Approximate values from a learned model for possibly hypothetical materials.

ML-r²SCAN+rVV10 run on triclinic K₄BeP₁₄ (space group P1), T = 300 K finished: monoisotopic lattice thermal conductivity = 0.4 W/mK
an ML model of a dielectric-dependent hybrid with spin–orbit coupling run on Sr₀.₅Pb₀.₅TiO₃/LaScO₃ interface grown on LaAl₀.₂₅In₀.₇₅O₃(001) (remark: this method failed a lab check) finished: VBM of the first layer relative to the second layer = 0.9 eV
an ML model of a dielectric-dependent hybrid with spin–orbit coupling run on Ba₀.₅Sr₀.₅TiO₃/NaSbO₃ interface grown on KTa₀.₇₅Nb₀.₂₅O₃(001) (remark: this method failed a lab check) finished: VBM of the first layer relative to the second layer = 0.9 eV
ML-DFT-r2SCAN run on trigonal Tl₂SnAs₂O₆ (space group P3̄m1) finished: average linear thermal expansion coefficient at 300 K = 13 10⁻⁶/K
ML-r²SCAN with HSE06 band edges run on VPt₃ on an AlP(110) substrate (remark: this method failed a lab check) finished: n-SBH = 0.8 eV
ML-DFT-r2SCAN run on orthorhombic La₃SbO₇ (space group Pnma) finished: effective mass of electrons = 0.7 m_0
ML-DFT-r2SCAN run on monoclinic Sr₂Ga₂GeS₇ (space group P2₁) finished: high-frequency dielectric constant ε∞ (r2SCAN) = 5.0
ML-DFT-r2SCAN run on monoclinic Li₆Ti₂S₇(100) surface (space group C2/c) finished: E_surf = 0.4 J/m²
ML-r²SCAN+rVV10 run on amorphous (Al₂O₃)₀.₅₀₄(TeO₂)₀.₄₉₆ (remark: a learned potential made the glass) finished: formation energy per atom (E_form) = -2.4 eV per atom
ML-DFT-r2SCAN run on orthorhombic Y₂Ni₃Si₅ (space group Ibam), Ni and Si on each other's sites, charge: 0 finished: defect formation energy E_form of a closely spaced antisite pair = 1.2 eV
ML-DFT-r2SCAN run on Hf8Mg7Nb7In2Au (space group P4mm), (001) surface finished: work function = 3.6 eV
ML-r²SCAN+rVV10 run on orthorhombic Ba₄Zn₃I₂Cl₁₂ (space group Pbcn) finished: hole effective mass = 3 m_0
ML-DFT-HSE06 run on amorphous Sc68Si32 oxynitride with 21% N (remark: a learned potential made the glass) finished: estimated gap with tail states = 4.2 eV
ML-DFT-r2SCAN run on tetragonal Be₂Al₄CoSi₄(110) surface (space group I4/mmm) finished: work function = 4.4 eV
ML-DFT-r2SCAN run on triclinic Ag₂MgSiTe₄ (space group P1) finished: estimated bandgap = 1.3 eV
ML-DFT-r2SCAN run on Pt₃Ru deposited on a-Al₂O₃ (remark: a learned potential made the glass; this method failed a lab check) finished: effective gate work function φm,eff = 5.2 eV
ML-DFT-r2SCAN run on orthorhombic Hf₆Sc₆In₂NiIr₈ (space group Cmcm) finished: ΔEf = -0.9 eV per atom
ML-RPBE run on hexagonal Mn₂VZn₈Ge₃(112̄4) surface (space group P6₃/mmc) finished: ΔE_Cl (RPBE) = -1.3 eV
ML-r²SCAN+rVV10 run on monoclinic Sr₄BSb₈As₃ (space group C2/m) finished: ΔEf = -0.5 eV per atom
ML-DFT-HSE06 run on GeOS (space group Pnna) finished: estimated bandgap = 3.9 eV
ML-r²SCAN on a learned potential's paths run on orthorhombic HoTe₂ (space group Pnnm), Te vacancy hopping, ion charge: -2, path: the easiest finished: diffusion barrier = 0.6 eV
an ML model of a learned potential run on amorphous Ga₆Ge₁₆Si₁₀Se₅S₆₃ finished: specific mass = 2.4 g cm⁻³
ML-DFT-r2SCAN run on Hf3V8Sn (space group P3m1), (0001) surface finished: E_surf = 2.0 J/m²
ML-DFT-r2SCAN run on trigonal MnTiTe₂ (space group P3̄m1) finished: estimated bandgap = 0.0 eV